Machine-learning estimates, not calculations

estimated DFT-HSE06 gives the complex formed by Mg substituting for Si and vanadium in an interstitial position in 4H-silicon carbide (space group P6_3mc) (remark: shallow levels aren't counted) a trap level Et − Ev (+/0) of 1.33 eV.

ML-predicted HSE06 predicts that Nb on Hf's site next to P on O's site in polar orthorhombic HfO2 has a binding energy at E_F = the host's own trapped hole's level of -0.74 eV.